Neural-network predictions (not first-principles results).

β-AlIn0.25Ga0.75O3/β-Al1.25In0.5Ga0.25O3 on β-Al0.25Ga1.75O3(−201) by an ML model of a dielectric-dependent hybrid with spin–orbit coupling (remark: this method failed a lab check) → valence band discontinuity ΔEv (positive if higher in the first layer) -0.18 eV
Gd3NbO7 (space group Cmcm, #63) by ML-DFT-r2SCAN → effective mass of electrons 2.08 m_0
YNiSb (space group F-43m), (211) surface, from the bulk band edges by ML-DFT-HSE06 → valence band maximum below the vacuum level 3.64 eV
AgAsIn2Se2 (space group I-4m2, #119), temp. 300 K by ML-r2SCAN+rVV10 → κL (isotopically pure) 1.26 W/(m·K)
palladium disulfide (space group P-3m1, #164), (01-11) surface plane by ML-RPBE → OH adsorption energy using the revised PBE functional of Hammer, Hansen and Nørskov 0.76 eV
In0.25Al0.75Sb/Zn0.375Cd0.25Mg0.375Se0.9375Te0.0625 on InP(001) by ML-HSE06 with spin–orbit coupling (remark: this method failed a lab check) → valence band discontinuity ΔEv (positive if higher in the first layer) 1.75 eV
a-As0.48Si0.22Sc0.15Se0.15 by ML-r2SCAN+rVV10 (remark: a learned potential made the glass) → energy of formation -0.43 eV atom⁻¹
La2AlInF12 (space group R-3m) by ML-DFT-r2SCAN → hole effective mass 11.1 m_0
Ag2Au2Al (space group C2/m) by ML-DFT-r2SCAN → estimated energy gap 0.00 eV
Cu2Nb (space group P6422, #181) by ML-DFT-r2SCAN (remark: without LO-TO splitting) → highest-frequency Γ mode without LO–TO splitting 272 1/cm
HfTi3N2 (space group P63/mmc), (20-21) surface by ML-DFT-r2SCAN → specific surface energy 2.13 J/m^2
cesium niobate (space group P4mm, #99) by ML-DD-RSH-CAM with spin-orbit coupling → estimated energy gap 4.85 eV
MoO7WZr (space group Cm, #8) by ML-DFT-r2SCAN (remark: without LO-TO splitting) → highest-frequency Γ mode without LO–TO splitting 885 1/cm
Hf4Mo4OsTa3 (space group R3m, #160) by ML-DFT-r2SCAN → bulk modulus 202 GPa
ruthenium aluminide (110)/alumina(100) (β-gallia type) by ML-r2SCAN+rVV10 with HSE06 band edges → barrier height ΦBn 2.72 eV
AuFeO6W (space group P42nm, #102) by ML-r2SCAN+U → shear modulus 71 GPa
YIr on c-BN(001) by ML-DFT-r2SCAN → interfacial energy 2.83 J/m^2
iridium containing dissolved bromine at 450 kelvin by ML-DFT-r2SCAN → intergranular segregation free energy -1.85 eV
a-Se0.5Si0.31S0.19 by ML-r2SCAN+D3 (remark: a learned potential made the glass) → ΔEf -0.43 eV atom⁻¹
strontium stannate (010) on top of magnesium selenide (100) by ML-r2SCAN+rVV10 (remark: this method failed a lab check) → work of separation W_sep 1.66 J/m^2
Br4K2Ti (space group Pbam, #55), (1 1 0) surface plane, from the bulk band edges by ML-r2SCAN+U → valence band maximum below the vacuum level 3.91 eV
amorphous Si51Co34Mo15 oxide by ML-r2SCAN+rVV10 (remark: a learned potential made the glass) → ρ 3.39 g/cm^3
2L-MnTe by ML-r2SCAN+rVV10 (remark: this method failed a lab check) → ideal work of separation 0.318 J/m^2
V8Ir14O51 (space group C2) by ML-DFT-PBEsol → formation energy -1.36 eV atom⁻¹
Na2S2SnTe (space group Imm2, #44), Sn_Na by ML-r2SCAN+rVV10 with HSE06 band edges (remark: further charges may be stable) → E(+/0) - E_VBM 1.66 eV
diamond(111)–YCu2 interface by ML-DFT-r2SCAN → interfacial energy 2.81 J/m^2
silicon(110)–LaOs2 interface, with Pt segregation by ML-DFT-r2SCAN → interfacial energy -1.15 J/m^2
BaIn2La2O7 (space group P42/mnm, #136), H_i, growth conditions giving the lowest defect formation energy by ML-r2SCAN with HSE06 band edges (remark: further charges may be stable) → formation energy ΔEf with the Fermi level at the center of the bandgap 0.64 eV
Ti5Te4(110) on top of TiIr3(100) by ML-r2SCAN+rVV10 (remark: this method failed a lab check) → work of separation W_sep 2.77 J/m^2
platinum(110)–1L germanium selenide interface by ML-r2SCAN+rVV10 with HSE06 band edges (remark: this method failed a lab check) → barrier height ΦBn 0.90 eV
BiMg4SnZn4 (space group P-3m1, #164) by ML-DFT-r2SCAN → plasma energy 5.81 eV
amorphous hafnium lanthanum aluminum oxynitride (Hf0.4La0.32Al0.28O0.73N0.647) by ML-r2SCAN+rVV10 (remark: a learned potential made the glass) → E 117 GPa